Approximate values from a learned model for possibly hypothetical materials:

* Al₂PdIn (space group F4̄3m), (210)-oriented surface: ML-r2SCAN+rVV10 surface energy per unit area 0.88 J/m²
* Sr₂Ra(OH)₆ (space group P2₁/c): ML-DFT (r2SCAN) hole mass 5.8 m_e
* CdZnInOF₅ (space group Pna2₁): ML-r2SCAN+rVV10 hole mass 5.5 m_e
* amorphous Al₀.₆₄Zr₀.₂₄Y₀.₁₂O₁.₆₂: ML-r2SCAN+rVV10 (remark: a learned potential made the glass) volumetric mass density 4.10 g cm⁻³